Machine-learning estimates for real and hypothetical materials (not first-principles results)

1. Ag1 Mo1 O6 Ru1 (P-3, No. 147): ML-r2SCAN electron effective mass 2.7 m_e
2. monoclinic BiVO4(010) on a tetragonal Ba2OTe(001) substrate: ML-r²SCAN+rVV10 (remark: this method failed a lab check) ideal work of separation 0.6 J/m²
3. amorphous Sn0.6Nb0.4O2.2 on GaN: ML-r²SCAN with hybrid band edges (remark: a learned potential made the glass; this method failed a lab check) conduction-band offset ΔEc (barrier for electrons) 0.0 eV
4. Dy on AlAs(001): ML-r2SCAN γ_int -2.3 J/m²
5. film of Sb3Tc on a-HfO2: ML-r2SCAN (remark: a learned potential made the glass) unrelaxed Wad 0.2 J/m²
6. a-Ta2O5–La2O3–Y2O3 (58 mol% Ta2O5, 25 mol% La2O3, 17 mol% Y2O3): ML-r²SCAN+rVV10 (remark: a learned potential made the glass) per-atom formation energy -3.4 eV atom⁻¹
7. Ge2 O7 Sc1 Sm1(10-4) surface (P21/c, No. 14): ML-r2SCAN surface energy 1.2 J/m²
8. CdS0.4375Se0.3125Te0.25/AlSb on InAs(001): ML-HSE06 with spin–orbit coupling (remark: this method failed a lab check) VBM of CdS0.4375Se0.3125Te0.25 relative to AlSb -1.0 eV
9. As1 Cs1 Se1 Te1 (R3m, No. 160): ML-r²SCAN+rVV10 estimated Eg 1.1 eV
10. Ir3 Mn1 Nb2 (P63/mmc, No. 194), point defect V_Mn×, Mn-rich limit: ML-r2SCAN defect formation energy 2.4 eV
11. Ca16 Ni1 S15 (Im-3m, No. 229): ML-r2SCAN isotopically pure average lattice thermal conductivity at 300 K (r2SCAN, BTE) 10 W/m·K
12. Al3 Cl13 Cs1 Y1 (Pbcn, No. 60): ML-r²SCAN+rVV10 (remark: without LO-TO splitting) highest-frequency Γ mode without LO–TO splitting 553 cm^-1